Estimated by a model fitted to DFT

diamond cubic silicon (Fd-3m, no. 227), manganese interstitial defect complexed with an oxygen interstitial defect / estimated HSE (remark: shallow levels aren't counted) / charge-state transition level (2+/+) referenced to the VBM 0.2 eV
HZO (HfZrO4) (Pc, no. 7), selenium atom occupying an oxygen lattice site complexed with a chromium interstitial defect, an ordered alloy / surrogate HSE (remark: shallow levels aren't counted) / charge-state transition level (4+/3+) referenced to the VBM 1.35 eV
monoclinic hafnium oxide, beryllium interstitial defect complexed with a hydrogen interstitial defect / ML-estimated HSE (remark: shallow levels aren't counted) / charge-state transition level (3+/+) referenced to the VBM 3.16 eV
θ-alumina, magnesium atom occupying an aluminum lattice site complexed with a beryllium interstitial defect / ML-predicted HSE (remark: shallow levels aren't counted) / charge-state transition level (+/-) referenced to the VBM 5.55 eV